Machine-learning estimates, not calculations

## zinc-blende gallium arsenide, In-Fe pair (InGa–FeGa)
surrogate HSE06 results
binding energy (positive if they attract) (between neutral defects): 0.04 eV

## θ-Al2O3 (C2/m), P on O's site next to a vacancy of O
ML-HSE06 results
remark: shallow levels aren't counted
transition level below conduction band (+1/-1): 2.38 eV

## HfZrO4 (Pc), Sc on Zr's site next to interstitial Fe, an ordered alloy
surrogate HSE06 results
binding energy (positive if they attract) (Sc_Zr(-1) + Fe_i(+1) → Sc_Zr–Fe_i(0)): 0.38 eV

## cubic zinc selenide, Zn-Ta pair (ZnSe–TaZn)
ML-predicted HSE06 results
remark: shallow levels aren't counted
transition level above valence band (+2/+1): 0.95 eV

## ferroelectric orthorhombic hafnium oxide, N-Br pair (NO–BrO)
ML-HSE06 results
remark: shallow levels aren't counted
transition level above valence band (+2/0): 1.93 eV

## anatase TiO2 (I41/amd), C on O's site next to Cl on O's site
ML-predicted HSE06 results
remark: shallow levels aren't counted
transition level above valence band (+3/+2): 3.04 eV

## 2H-aluminum nitride, Sn-Ga pair (SnAl–GaAl)
ML-estimated HSE06 results
remark: shallow levels aren't counted
transition level below conduction band (+1/-1): 1.11 eV

## rutile tin dioxide (No. 136), diffusion of interstitial Ta, 2+ charge state
estimated HSE06 results
migration barrier: 1.55 eV

## tetragonal tin monoxide (No. 129), diffusion of interstitial Si, neutral charge state
estimated r2SCAN results
migration barrier: 0.95 eV

## 2H-molybdenum disulfide (No. 194), Cr-Sr pair (Cr_i–Sr_Mo)
surrogate HSE06 results
remark: shallow levels aren't counted
transition level above valence band (+1/0): 0.06 eV

## wurtzite beryllium oxide (No. 186), Cu-Sc pair (Cu_i–Sc_Be)
ML-predicted HSE06 results
remark: shallow levels aren't counted
transition level above valence band (+3/+2): 2.08 eV

## wurtzite gallium nitride (No. 186), Re-Fe pair (ReGa–FeGa)
ML-estimated HSE06 results
binding energy (positive if they attract) (Fermi level at the conduction band's bottom): 0.25 eV

## cubic boron arsenide, Te-Na pair (TeAs–NaB)
ML-estimated HSE06 results
binding energy (positive if they attract) (Na_B(-1) + Te_As(+1) → Na_B–Te_As(0)): 1 eV

## SiC (P63mc), O migration by the interstitial mechanism, 4H, charge +2
surrogate r2SCAN results
migration barrier: 3.03 eV

## YOF (R-3m), Sb migration by the interstitial mechanism, rhombohedral, charge +5
ML-r2SCAN results
migration barrier: 3.03 eV

## monoclinic zirconia (No. 14), Mn-C pair (MnZr–CZr)
surrogate HSE06 results
remark: shallow levels aren't counted
transition level above valence band (+4/+3): 0.08 eV

## diamond cubic Si (Fd-3m), Ag on Si's site next to Al on Si's site
ML-predicted HSE06 results
binding energy (positive if they attract) (between neutral defects): 1.37 eV

## beta-Si3N4 (P63/m), Nb on Si's site next to Ti on Si's site
surrogate HSE06 results
binding energy (positive if they attract) (Nb_Si(+1) + Ti_Si(0) → Nb_Si–Ti_Si(+1)): 0.19 eV

## HfSiO4 (hafnium silicate) (No. 141), Zr-Be pair (ZrHf–BeHf)
surrogate HSE06 results
binding energy (positive if they attract) (Be_Hf(-2) + Zr_Hf(0) → Be_Hf–Zr_Hf(-2)): 0.15 eV

## diamond (carbon), N-N pair (N_i–N_C)
surrogate HSE06 results
remark: shallow levels aren't counted
transition level above valence band (+1/0): 0.99 eV

## GaSb (F-43m), Cd migration by the vacancy mechanism, zinc-blende, on Ga's site, paired with a vacancy of Ga, charge +2
ML-predicted r2SCAN results
migration barrier: 1.62 eV

## diamond-cubic Ge (Fd-3m), S on Ge's site next to interstitial Be
ML-estimated HSE06 results
binding energy (positive if they attract) (S_Ge(0) + Be_i(0) → S_Ge–Be_i(0)): 1.43 eV

## zinc-blende indium phosphide (No. 216), P-Hf pair (PIn–HfIn)
surrogate HSE06 results
binding energy (positive if they attract) (Fermi level at the valence band's top): -0.55 eV

## hexagonal lanthanum oxide, Hf-As pair (HfLa–AsLa)
estimated HSE06 results
binding energy (positive if they attract) (As_La(+2) + Hf_La(+1) → As_La–Hf_La(+3)): 0.36 eV

## beta-Ga2O3 (C2/m), As on O's site next to Fe on Ga's site
ML-predicted HSE06 results
binding energy (positive if they attract) (As_O(+2) + Fe_Ga(0) → As_O–Fe_Ga(+2)): 0.57 eV

## rock-salt magnesium oxide (No. 225), Mg-vacancy-assisted migration of Mg-site Sr, 2- charge state
ML-estimated HSE06 results
migration barrier: 2.49 eV

## wurtzite zinc oxide (No. 186), diffusion of interstitial Au, 1- charge state
ML-predicted HSE06 results
migration barrier: 0.98 eV

## Si2N2O (Cmc21), Zn on Si's site next to a vacancy of N
surrogate HSE06 results
binding energy (positive if they attract) (between neutral defects): 4.83 eV

## α-quartz silica (No. 154), Li-As pair (Li_i–As_O)
ML-estimated HSE06 results
binding energy (positive if they attract) (between neutral defects): 5.06 eV

## GaP (F-43m), F migration by the interstitial mechanism, zinc-blende, charge +1
ML-HSE06 results
migration barrier: 1.96 eV

## zinc-blende SiGe (F-43m), S on Si's site next to Sn on Ge's site, an ordered alloy
ML-HSE06 results
binding energy (positive if they attract) (S_Si(0) + Sn_Ge(0) → S_Si–Sn_Ge(0)): 0.32 eV

## zinc-blende aluminum arsenide, Mn-Be pair (MnAl–BeAl)
ML-HSE06 results
binding energy (positive if they attract) (Be_Al(-1) + Mn_Al(0) → Be_Al–Mn_Al(-1)): 0.06 eV